Estimated by a model fitted to DFT

Pm-3m TbHg(100) on I4/mcm Nb5Si3(110) by estimated r2SCAN+rVV10 -> W_sep 3.1 J/m2
NbN(10-11) (P-6m2) covered by Ir2Si(100) (Pnma) by estimated r2SCAN+rVV10 -> W_sep 4.9 J/m2
MgTe2(100) (Pa-3) covered by TiS3(001) (P21/m) by estimated r2SCAN+rVV10 -> W_sep 0.2 J/m2
YPt3(111) (Pm-3m) covered by Ti2GaN(0001) (P63/mmc) by estimated r2SCAN+rVV10 -> W_sep 5.4 J/m2
CoAl2O4(111) (Fd-3m) covered by La4Ti3O12(0001) (R-3) by estimated r2SCAN+rVV10 -> W_sep 1.3 J/m2
Rb2O(110) (Fm-3m) covered by Pd2Ge(10-10) (P-62m) by estimated r2SCAN+rVV10 (remark: this method failed a lab check: work of separation) -> W_sep 1.3 J/m2
TaN(10-10) (P-62m) covered by MnPd(101) (P4/mmm) by estimated r2SCAN+rVV10 -> W_sep 3.6 J/m2
LuPO4(110) (I41/amd) covered by ZnCl2(010) (Pna21) by estimated r2SCAN+rVV10 -> W_sep 0.6 J/m2
CaF2(110) (Fm-3m) covered by SiTe2(01-11) (P-3m1) by estimated r2SCAN+rVV10 (remark: this method failed a lab check: work of separation) -> W_sep 0.2 J/m2
Mg(10-10) (P63/mmc) covered by Zr2Si(101) (I4/mcm) by estimated r2SCAN+rVV10 -> W_sep 2 J/m2
SrGeTeO6(0001) (P312) covered by TiS3(001) (P21/m) by estimated r2SCAN+rVV10 -> W_sep 0.4 J/m2
PbClF(001) (P4/nmm) covered by ZnRh2O4(100) (Fd-3m) by estimated r2SCAN+rVV10 -> W_sep 1.1 J/m2
WSi2(001) (I4/mmm) covered by HfTe3(001) (P21/m) by estimated r2SCAN+rVV10 -> W_sep 0.9 J/m2
SiTe2(0001) (P-3m1) covered by Nb(100) (Im-3m) by estimated r2SCAN+rVV10 -> W_sep 3.3 J/m2
HfO2(011) (Pbca) covered by NiSb(10-10) (P63/mmc) by estimated r2SCAN+rVV10 (remark: this method failed a lab check: work of separation) -> W_sep 0.7 J/m2
Pm-3m CuAu3(111) on R-3m Ba3V2O8(0001) by estimated r2SCAN+rVV10 (remark: this method failed a lab check: work of separation) -> W_sep 0.5 J/m2